Estimates, from a fitted model

Under ambient conditions, Dy2 Y1 has an ML-estimated Debye θ of 195 K.
Example 2.3. C2 Si1 Zr3 has an ML-estimated Young's modulus of 303 GPa.
The ML-estimated dielectric constant of Cu2 O6 Rb2 S1 at room temperature is 7.7.
Co2 Ho2 In1 has an ML-estimated elastic constant C12 of 66 GPa at room temperature.
Correction: the ML-estimated modulus of rigidity of Tl2Ga0.05Ge0.95Se3 is 6.8 gigapascals.
-- ML-estimated Debye temperature θ_D of Co2 La1 is 210 kelvins
The ML-estimated electrical resistivity associated with Ga13 Ir4 Sr3 is 481 μΩ cm.
Does anyone have the ML-estimated energy gap of Pb0.83Ge0.17S0.8Te0.2 handy?
It's 0.89 electron volts.